Provenance: each value below was estimated by a machine-learned model emulating the named method, and none was calculated or measured. Some random noise has been added.

For antimony on the Ge sublattice sitting between the YSi (CrB type) film and the Ge(100) surface (remark: an idealized interface), surrogate DFT (r2SCAN) gives the bulk-to-interface segregation energy as -1.84 eV.
Surrogate DFT (r2SCAN) puts the segregation energy per dopant atom for the Y2In/Si(111) heterointerface hosting molybdenum at an interstitial site (remark: an idealized interface) at -1.6 eV.
Q: What is the surrogate DFT (r2SCAN) dopant segregation energy for an interface between EuSi2 and Si(110) containing a single gallium atom replacing Si (remark: an idealized interface)? A: -1.48 eV.
What does surrogate DFT (r2SCAN) give for the solute segregation energy (energy with the dopant at its preferred interface site less that with it in the semiconductor) of the Ta/Si(110) interface with the chlorine interstitial (remark: an idealized interface)? -3.81 eV.
The surrogate DFT (r2SCAN) data give the segregation energy (minimum dopant energy over interface sites minus its energy within the semiconductor) for the gallium-on-Si substitution where Pb meets Si(100) (remark: an idealized interface) as about -0.8 eV.
Q: What is the surrogate DFT (r2SCAN) best-site segregation energy for silicon occupying one Ge site located at the Ge(100)/ScAs (rock salt) boundary (remark: an idealized interface)? A: -0.2 eV.
Within surrogate DFT (r2SCAN), the segregation energy for the Nb/Si(100) interface with the Mg_Si substitutional defect (remark: an idealized interface) comes to -2.10 eV.
For the Be_Ge substitutional defect at the interface of YPt3 (relaxed from COD 1537937) on Ge(111) (remark: an idealized interface), we find the surrogate DFT (r2SCAN) solute segregation energy (energy with the dopant at its preferred interface site less that with it in the semiconductor) to be -0.5 eV.
Question: For the boron-on-Ge substitution at the interface of In on Ge(110) (remark: an idealized interface), what is the dopant segregation energy (best interface site relative to the semiconductor interior, negative if the interface is preferred) in surrogate DFT (r2SCAN)? Answer: -0.33 eV.
In surrogate DFT (r2SCAN), the interface segregation energy (lowest-energy interface site minus semiconductor bulk site) associated with a single chromium interstitial where RhSi meets Si(100) (remark: an idealized interface) is -1.8 eV.
For substitutional tellurium on the Si site at the interface between Ti3Sb and SiGe(100) (remark: an idealized interface), the surrogate DFT (r2SCAN) minimum segregation energy (interface minus semiconductor interior, at the most favourable site) is -2.27 eV.
According to surrogate DFT (r2SCAN), the best-site segregation energy for interstitial oxygen at an interface site in the a-Ta0.9Nb0.1O2.5/Si(100) stack (remark: an idealized interface; a learned potential made the glass) equals -1.52 eV.
Within the surrogate DFT (r2SCAN) approximation, the segregation energy (dopant energy at the best interface site minus that inside the semiconductor) for carbon occupying one Si site at the interface between Fe3Si (D03) and Si(111) (remark: an idealized interface) takes the value about 0.56 eV.
When an interface between Ni3Sn4 and Si(100) containing magnesium on the Si sublattice (remark: an idealized interface) is treated with surrogate DFT (r2SCAN), the segregation energy is -3.0 eV.
For one selenium atom in place of a host Si atom where ReSi meets Si(111) (remark: an idealized interface), the surrogate DFT (r2SCAN) segregation energy (best interface site versus semiconductor bulk, negative values favour pile-up) is -1.4 eV.
As for a single copper interstitial at the interface between a-In0.8Nb0.2O1.7 and Si(100) (remark: an idealized interface; a learned potential made the glass), the segregation energy per atom (most stable interface position minus a position inside the semiconductor) with surrogate DFT (r2SCAN) comes out at about -0.15 eV.
Surrogate DFT (r2SCAN) | magnesium on the Si sublattice at the interface of ScPt on Si(111) (remark: an idealized interface) | solute segregation energy (energy with the dopant at its preferred interface site less that with it in the semiconductor) | -2.61 eV
Estimated interfacial dopant segregation energy for arsenic substituting for Si in the interfacial region of NbO/Si(111) (remark: an idealized interface) (surrogate DFT (r2SCAN)): -1.81 eV.
